According to ML-r2SCAN, intermetallic CaIr2In7(110) surface [I4/mmm, no. 139] has a work function φ of 3.8 eV. According to ML-r2SCAN, a (20-1)-oriented surface of barium scandium iridium oxide Ba2ScIrO6 [C2/m, no. 12] has a work function φ of 2.5 eV. At the ML-r²SCAN+rVV10 level, a (10-10)-oriented surface of tin indium telluride SnInTe2 [R-3m, no. 166] shows a work function φ of 4.3 eV. According to ML-r2SCAN, intermetallic BaAu10Al2(013) surface [Fmmm, no. 69] has a work function φ of 4.2 eV. According to ML-r2SCAN, the (010) surface of Th6PdC4 [Cmcm] has a work function φ of 2.9 eV. According to ML-r2SCAN, the (001) surface of Tm2IrGa3 [Cm] has a work function φ of 3.6 eV. According to ML-r2SCAN, the (103) surface of LaHf2N3 [Immm] has a work function φ of 2.4 eV. At the ML-r2SCAN level, the (001) surface of La3CoAg [Pnma] shows a work function φ of 2.6 eV. According to ML-r2SCAN, a (0001)-oriented surface of zinc silicide Zn2Si3 [P6_3/mmc, no. 194] has a work function φ of 4.4 eV. According to ML-r2SCAN, a (001)-oriented surface of yttrium nitride Y3N2 [C2/m, no. 12] has a work function φ of 3.6 eV. According to ML-r2SCAN, the (111) surface of NiSc [Pm-3m] has a work function φ of 3.2 eV. At the ML-r2SCAN level, intermetallic WCoRh2(106) surface [Amm2, no. 38] shows a work function φ of 4.9 eV.